According to ML-HSE06 + SOC, In₀.₆₂₅Al₀.₂₅Ga₀.₁₂₅As/AlSb, coherently strained to (001)-oriented AlAs₀.₃₁₂₅P₀.₆₈₇₅ (remark: this method failed a lab check) has an Ec(AlSb) - Ec(In₀.₆₂₅Al₀.₂₅Ga₀.₁₂₅As) of 0.02 eV.
According to ML-HSE06 + SOC, Al₀.₅₆₂₅Ga₀.₄₃₇₅N/In₀.₁₂₅Ga₀.₈₇₅N, coherently strained to (0001)-oriented ZnO (remark: this method failed a lab check) has an Ec(In₀.₁₂₅Ga₀.₈₇₅N) - Ec(Al₀.₅₆₂₅Ga₀.₄₃₇₅N) of -0.95 eV.